Machine-learning estimates, not calculations

Crystal	Theory	Remark	Result
Ca(001) on SrF2(110) (fluorite structure)	surrogate r2SCAN+rVV10	this method failed a lab check: a work of adhesion's change between two substrates	interface separation energy 0.51 J/m²
P42/mnm MoO2(100) on P63mc MoN(11-20)	surrogate r2SCAN+rVV10	-	work of separation per unit area 2.6 J/m²
Al(111) on Al-ended V2AlC(0001) (211 MAX structure)	surrogate r2SCAN+rVV10	this method has passed no lab check, and failed one on pairs that react	interface separation energy 2.26 J/m²
Cu6Sn5(001) [C2/c] grown on CuGaS2(110) [I-42d]	surrogate r2SCAN+rVV10	this method failed a lab check: work of separation	work of separation per unit area 1.12 J/m²
Im-3m K(100) on Fm-3m Au(100)	surrogate r2SCAN+rVV10	-	work of separation per unit area 1.43 J/m²
W2B(211) [I4/mcm] grown on BaTe3(001) [P-421m]	surrogate r2SCAN+rVV10	this method failed a lab check: work of separation	work of separation per unit area 2.24 J/m²
HfO2(001) [P42/nmc] grown on AlGaN2(010) [Pmc21] [wurtzite (10-10)]	surrogate r2SCAN+rVV10	-	work of separation per unit area 1.72 J/m²
SnO2(100) [P42/mnm] grown on GaN(10-10) [P63mc]	surrogate r2SCAN+rVV10	-	work of separation per unit area 0.9 J/m²
Cs2SnCl6(100) [Fm-3m] grown on CaZnF4(001) [I41/a]	surrogate r2SCAN+rVV10	-	work of separation per unit area 0.23 J/m²
RbAu(100) [Pm-3m] grown on Au2O3(010) [Fdd2]	surrogate r2SCAN+rVV10	-	work of separation per unit area 1.86 J/m²
MoO2(100) (tugarinovite type)/Co(0001) interface	surrogate r2SCAN+rVV10	this method has passed no lab check, and failed one on pairs that react	interface separation energy 2.09 J/m²
P6/mmm YSi2(11-20) on Pm-3m MgAu(111)	surrogate r2SCAN+rVV10	-	work of separation per unit area 1.72 J/m²
Ra(110) [Im-3m] grown on Ti3O(0001) [P-31c]	surrogate r2SCAN+rVV10	-	work of separation per unit area 1.63 J/m²
Fm-3m Na2Te(110) on P2/c ScTaO4(110)	surrogate r2SCAN+rVV10	-	work of separation per unit area 0.75 J/m²
TaN(10-10) [P-6m2] grown on Nb3Te(110) [Pm-3n]	surrogate r2SCAN+rVV10	-	work of separation per unit area 3.56 J/m²
Te(10-10) [P3121] grown on ZrSiO4(110) [I41/amd]	surrogate r2SCAN+rVV10	-	work of separation per unit area 0.29 J/m²